formula  space group  system  functional  remark  result
orthorhombic TaVO₅(101)/tetragonal ZnCN₂(100)  -  -  ML-r²SCAN+rVV10 with HSE06 band edges  -  band offset VBM(TaVO₅) − VBM(ZnCN₂) -1.75 eV
Fe₅Sb  Cmmm, orthorhombic  -  ML-r²SCAN+rVV10  -  formation energy per atom 0.07 eV per atom
Y(101̄0)/BiOBr monolayer junction  -  -  ML-r²SCAN+rVV10  -  W_ad (unrelaxed) 2.04 J m-2
La0.5Y0.5Al0.25Ga0.75O3/BiAlO3 on LaGaO3(001)  -  -  an ML model of a dielectric-dependent hybrid + spin-orbit coupling  this method failed a lab check  band offset VBM(La₀.₅Y₀.₅Al₀.₂₅Ga₀.₇₅O₃) − VBM(BiAlO₃) -0.83 eV
sodium fluoride  Fm3̄m, cubic  -  ML-GW (G₀W₀@r²SCAN)  -  predicted band-gap energy 11.11 eV
ZrIrGa₅  P4/mmm, tetragonal  -  ML-r2SCAN meta-GGA  -  predicted band-gap energy 0.00 eV
YLa₂MgSi₄  Fdd2, orthorhombic  -  ML-HSE06 hybrid DFT  -  formation energy per atom -0.71 eV per atom
Sr₂ScInS₅  Cmc2₁, orthorhombic  scandium on the strontium site (ScSr), growth conditions most conducive to defect formation  ML-r²SCAN+rVV10 with HSE06 band edges  further charges may be stable  formation energy with the Fermi level at midgap 0.76 eV
crystalline PtRu/a-ZrO₂ interface  -  -  ML-r2SCAN meta-GGA  a learned potential made the glass  W_sep (unrelaxed) 1.59 J m-2
K₂VS₃  Cmcm, orthorhombic  -  ML-r²SCAN+rVV10  -  average electron effective mass 1.92 m₀
LaNi₂Cr₂  I4/mmm, tetragonal  -  ML-r2SCAN meta-GGA  -  plasma frequency 2.70 eV
Th₃Fe₁₄Be  P6̄2m, hexagonal  (202̄1) face  ML-r2SCAN meta-GGA  -  surface energy γ 1.96 J m-2
HfO₂(110) [Pca2₁]/tetragonal CuGaS₂(101), fit 2  -  -  ML-r²SCAN+rVV10 with HSE06 band edges  -  band offset VBM(HfO₂) − VBM(CuGaS₂) -2.86 eV
crystalline Au₃NbAl₄/a-HfO₂ interface, with 2 O/nm² at the interface  -  -  ML-r2SCAN meta-GGA  a learned potential made the glass  W_sep (unrelaxed) 2.98 J m-2
non-crystalline Sb₀.₂₁Te₀.₇₄S₀.₀₅  -  -  ML-r2SCAN meta-GGA  a learned potential made the glass  dielectric constant κ (static) 41.8
non-crystalline Zr₀.₄₄Ta₀.₃Nb₀.₂₁Ge₀.₀₅O₂.₂₅₅  -  -  ML-r²SCAN+rVV10  a learned potential made the glass  density ρ 5.95 g/cm^3
Mg₆GaAl₂  C2/c, monoclinic  -  ML-r2SCAN meta-GGA  -  shear elastic modulus 21.2 GPa
non-crystalline La₀.₅₄Hf₀.₂₇Sc₀.₁₉O₁.₆₃₅  -  -  ML-r²SCAN+rVV10  a learned potential made the glass  density ρ 6.73 g/cm^3
LaScGe₂O₇  P2₁/c, monoclinic  lanthanum vacancy (VLa), growth conditions most conducive to defect formation  ML-r²SCAN with HSE06 band edges  further charges may be stable  formation energy with the Fermi level at midgap 3.27 eV
AgMg(110) on top of NaTaO₃(120)  -  -  ML-r²SCAN+rVV10 with HSE06 band edges  -  Φ_Bn -0.15 eV
Mg₂Y contact to F-terminated diamond(111)  -  -  ML-r2SCAN meta-GGA  -  interfacial energy -5.33 J m-2
Co₂IrPb₂₄Au₆  Immm, orthorhombic  -  ML-r2SCAN meta-GGA  -  predicted band-gap energy 0.00 eV
barium molybdate(VI)  I4₁/a, tetragonal  substitutional carbon impurity at the oxygen site (CO)  ML-DD-RSH-CAM  further charges may be stable  (+/0) defect level above the top of the valence band 4.72 eV
BiRuSe  P21/c  Sb on Se's site  ML-HSE06 hybrid DFT  further charges may be stable  (+/0) defect level above the top of the valence band 0.15 eV